Estimates from a network trained on simulations for known or invented materials.

1. Ti-Al-Mo-Ir compound Ti₃Al₃Mo₂Ir₇ (P4/mmm): ML-DFT (r2SCAN) ρ × λ (worst axis) 29.3 ×10⁻¹⁶ Ω m²
2. Ag5CuS3 (C2/c): ML-r2SCAN shifted to the HSE06 gap η_max of an ideal 0.5 μm thick solar cell (direct transitions only) 26.3 %
3. Sr8Zn3In4Ga18Sn (C2): ML-DFT (r2SCAN) reflectivity at 650 nm 64.1 %
4. La-Pd-Ga compound LaPd₄Ga₈ (I4/mmm): ML-DFT (r2SCAN) heat of formation with spin-orbit effects included -0.57 eV/atom
5. Cu₃FeK₃O₁₃S₂ (P1): ML-r2SCAN+U predicted minimum direct energy gap 0.63 eV
6. In4Ag4SnBi5 (I-4): ML-r2SCAN+rVV10 elastic constant C33 67 GPa
7. vanadium germanide (V₃Ge) (I-42m): ML-DFT (r2SCAN) volume magnetization μ0M 0.033 T
8. InAs/GaP on GaAs0.75P0.25(001): ML-HSE06 + SOC predicted Eg(InAs) 0.344 eV
9. YVO₄ (yttrium vanadate) (Cmc2₁): ML-DFT (r2SCAN) vibrational Helmholtz free energy at 50 K 70.5 meV/atom
10. As₂O₈RbTa (C2/m): ML-DFT (r2SCAN) elastic constant C11 72 GPa
11. KZnF3 (Pnma): ML-r2SCAN+U Ranganathan–Ostoja-Starzewski anisotropy index 0.136
12. yttrium copper tantalum oxide (Y₇Cu₁₆TaO₃₂) (P1): ML-r2SCAN+U gap to the next-higher conduction band in the same spin channel 0.08 eV
13. Zr10TiMn2B2W (Cmc21): ML-DFT (r2SCAN) ρ·λ 29.6 ×10⁻¹⁶ Ω m²
14. beryllium ruthenium germanide (BeRuGe₄) (I4/mcm): ML-DFT (r2SCAN) figure of merit ρλ along the optimal transport axis 38.5 ×10⁻¹⁶ Ω m²
15. barium calcium europium oxide (Ba₂CaEuO₄) (P2/m): ML-DFT (r2SCAN) interband imaginary permittivity ε″ at 3 eV 0.399
16. CsNaSnSe2S (Cm): ML-r2SCAN+rVV10 cell volume per atom 33.1 Å³/atom